Neural-network predictions for possibly hypothetical materials (not simulated directly):

Compound	Space group	Method	Remark	Predicted band gap [eV]
Cr(RuO3)F	C2, #5	ML-HSE06	-	1.6
orthorhombic PtNiAu$_{2}$	Pmmm	ML-HSE06	-	0.0
K2LuIO6	Fm-3m	ML-DD-r²SCANH with spin-orbit coupling	-	5.5
tetragonal Rb$_{3}$AsSe$_{4}$	I$\bar{4}$2m	ML-HSE06	-	2.3
tetragonal magnesium gallium selenide	I$\bar{4}$2m	ML-HSE06	-	2.2
triclinic Ta$_{2}$Ba$_{6}$O$_{11}$	P1	ML-HSE06	-	4.9
tetragonal MnTl$_{2}$Cl$_{4}$	I4/mmm	ML-HSE06	-	4.2
tetragonal BeLi$_{2}$I$_{4}$	I$\bar{4}$	ML-HSE06+D3	-	5.1
trigonal Sr$_{3}$Se$_{2}$O$_{9}$	P321	ML-GW (G0W0@r²SCAN)	-	5.7
Ce4UO10	I4/m	ML-HSE06	-	0.6
hexagonal ZrSeBr$_{4}$	P6$_{3}$/mmc	ML-HSE06	-	2.3
C6H14N2O2Si	P-1	ML-HSE06	-	6.2
tetragonal MnNa$_{31}$O$_{8}$SCl$_{15}$	P4mm	ML-PBE0	-	3.9
tetragonal Nd$_{4}$SrBaO$_{8}$	P4/mmm	ML-HSE06	4f levels left out	4.2
monoclinic Sr$_{2}$Cs$_{10}$P$_{3}$H$_{5}$	C2	ML-HSE06	-	1.7
tetragonal Cr$_{2}$YCP$_{2}$	P4/mmm	ML-HSE06	-	0.0
monoclinic Ag$_{4}$SiSe$_{4}$	Cm	ML-HSE06	-	1.2
hexagonal Mo$_{2}$Cs$_{3}$I$_{9}$	P6$_{3}$/mmc	ML-HSE06	-	2.7
rhombohedral Cr$_{3}$AsPt$_{4}$S$_{12}$	R32	ML-HSE06	-	0.0
orthorhombic magnesium indium selenide	Imma	ML-HSE06+D3	-	0.9
GeSi9C10	P3m1	ML-HSE06	-	2.7
orthorhombic CuLaCaTe$_{2}$Se	Cmcm	ML-HSE06	-	1.3
monoclinic Rh$_{2}$Pt$_{6}$ZnTiZr$_{6}$	C2	ML-HSE06	-	0.0
triclinic nickel arsenate	P$\bar{1}$	ML-HSE06	-	4.1